Calculated results with some random noise added

[approximate DFT-HSE06] polar orthorhombic HfO₂ (Pca2₁, No. 29), pair made of C substituting for O and La substituting for Hf: transition level below conduction band (-1/-2) = 2.38 eV
[approximate DFT-HSE06] beta-Ga2O3 (C2/m), C on O's site next to Ti on Ga's site (remark: C_O–Ti_Ga(+6) has rearranged away from the named sites; C_O–Ti_Ga(+6) may not be converged; the host may rearrange around C_O–Ti_Ga(+5); C_O–Ti_Ga(+5) may not be converged; the host may rearrange around C_O–Ti_Ga(+6)): transition level below conduction band (+6/+5) = 3.49 eV